{"compound": "interface of Si₀.₅Ge₀.₃₇₅Sn₀.₁₂₅ with ZnSeTe (Te content 12.5%), pseudomorphic on InP(001)", "method": "ML-HSE06 + spin-orbit coupling", "predicted band gap E_g of the second layer [eV]": 1.82}
{"compound": "Al0.125Ga0.875Sb/ZnTe on GaSb(001)", "method": "ML-HSE06 + spin-orbit coupling", "predicted band gap E_g of the second layer [eV]": 1.92}
{"compound": "In0.25Ga0.75As0.4375P0.5625/GaAs on GaAs(001)", "method": "ML-HSE06 + spin-orbit coupling", "predicted band gap E_g of the second layer [eV]": 1.30}
{"compound": "interface of ZnSTe (Te content 31.25%) with Al₀.₁₂₅Ga₀.₈₇₅As₀.₆₂₅Sb₀.₃₇₅, pseudomorphic on InP(001)", "method": "ML-HSE06 + spin-orbit coupling", "predicted band gap E_g of the second layer [eV]": 0.84}
{"compound": "interface of InGaP (In content 50%) with AlGaAs (Al content 50%), pseudomorphic on Ge(110)", "method": "ML-HSE06 + spin-orbit coupling", "predicted band gap E_g of the second layer [eV]": 1.95}
{"compound": "interface of aluminum antimonide with In₀.₆₂₅Al₀.₁₂₅Ga₀.₂₅As, pseudomorphic on GaSb(110)", "method": "ML-HSE06 + spin-orbit coupling", "predicted band gap E_g of the second layer [eV]": 0.338}
{"compound": "Al0.5625Ga0.4375Sb/In0.9375Ga0.0625As on GaSb(001)", "method": "ML-HSE06 + spin-orbit coupling", "predicted band gap E_g of the second layer [eV]": 0.229}
{"compound": "interface of In₀.₂₅Ga₀.₇₅As₀.₃₁₂₅Sb₀.₆₈₇₅ with In₀.₂₅Al₀.₇₅As₀.₃₇₅Sb₀.₆₂₅, pseudomorphic on InAs(001)", "method": "ML-HSE06 + spin-orbit coupling", "predicted band gap E_g of the second layer [eV]": 1.42}
{"compound": "interface of aluminum antimonide with ZnCdSe (Zn content 31.25%), pseudomorphic on GaP₀.₀₆₂₅Sb₀.₉₃₇₅(001)", "method": "ML-HSE06 + spin-orbit coupling", "predicted band gap E_g of the second layer [eV]": 1.48}
{"compound": "interface of In₀.₂₅Al₀.₅Ga₀.₂₅N with InAlN (In content 12.5%), pseudomorphic on GaN(0001)", "method": "ML-HSE06 + spin-orbit coupling", "predicted band gap E_g of the second layer [eV]": 4.37}
{"compound": "AlAs0.5P0.5/Al0.875Ga0.125As on GaAs(001)", "method": "ML-HSE06 + spin-orbit coupling", "predicted band gap E_g of the second layer [eV]": 1.97}
{"compound": "interface of Al₀.₆₈₇₅Ga₀.₃₁₂₅As₀.₃₇₅Sb₀.₆₂₅ with In₀.₆₂₅Al₀.₁₂₅Ga₀.₂₅As, pseudomorphic on GaSb(001)", "method": "ML-HSE06 + spin-orbit coupling", "predicted band gap E_g of the second layer [eV]": 0.397}
{"compound": "interface of InAlP (In content 87.5%) with InAlAs (In content 68.75%), pseudomorphic on GaAs(001)", "method": "ML-HSE06 + spin-orbit coupling", "predicted band gap E_g of the second layer [eV]": 1.07}
{"compound": "interface of ZnCdSe (Zn content 12.5%) with ZnMgSe (Zn content 12.5%), pseudomorphic on In₀.₇₅Al₀.₂₅As(001)", "method": "ML-HSE06 + spin-orbit coupling", "predicted band gap E_g of the second layer [eV]": 3.19}
{"compound": "interface of InGaAs (In content 31.25%) with aluminum arsenide, pseudomorphic on ZnSe(110)", "method": "ML-HSE06 + spin-orbit coupling", "predicted band gap E_g of the second layer [eV]": 1.94}
{"compound": "interface of InGaAs (In content 31.25%) with InAlAs (In content 62.5%), pseudomorphic on InP(001)", "method": "ML-HSE06 + spin-orbit coupling", "predicted band gap E_g of the second layer [eV]": 1.14}